Estimates, from a fitted model

# ML-estimated ionization energy [eV]; ML-estimated volume per atom [Å³/atom]; ML-estimated bulk modulus B [GPa]; ML-estimated dielectric constant; ML-estimated thermal conductivity k [W m⁻¹ K⁻¹]
HoMoS3IO: 6.67, 25, 27.4, 10.5, 1.5
HgGd2O4: 6.48, 15.6, 111, 14.5, 2.6
tricalcium diphosphide: 4.20, 27, 48.4, 13.9, 3.9
LiLa4Ge2I5: 4.57, 35, 25.6, 16.8, 0.74
K3Sb2I9: 5.93, 44, 12.6, 15.3, 0.34
H5SnCN2Cl3: 6.83, 15.4, 11.2, 7.1, 1.1
Tb2Ti2Se0.2S1.8O5: 5.92, 15.0, 128, 32.0, 2.5
Zr3Cd3OF20 [P63/m]: 10.40, 15.3, 24.4, 6.9, 1.7
CdTe2O5: 6.59, 15.7, 47.2, 16.3, 1.6
Ge0.53Sn0.47Sb2Te4: 4.95, 31, 34.2, 260, 0.62
orthorhombic NbH6C2TeCl5 [Cmc21, no. 36]: 6.33, 17.5, 11.1, 5.5, 1.2
Cu1.97Li0.03SnS3: 5.53, 20, 68, 13.3, 2.2
CsK2N: 2.16, 33, 15.6, 11.9, 1.2
monoclinic NiSeS3 [C2/m, no. 12]: 5.80, 19.6, 34.1, 9.7, 3.9
H4KC2S2N3: 6.57, 14.2, 10.0, 5.6, 1.5
Zn1.6Sn0.4N2 [P63mc]: 5.56, 12.0, 148, 13.0, 17
YCuSeF: 4.81, 17.4, 77, 14.5, 2.0
Zn0.41Sn1.59N2: 5.23, 14.2, 123, 18.4, 11
CdMgC4(SAs)4: 6.32, 22, 18.9, 8.3, 2.1